Compound	Space group	Method	Maximum Drude plasma frequency [eV]
Dy3Co3Ge4C2	Cc, No. 9	ML-r²SCAN	2.44
Ni2IrTe6	P-31m, No. 162	ML-r2SCAN+rVV10	4.29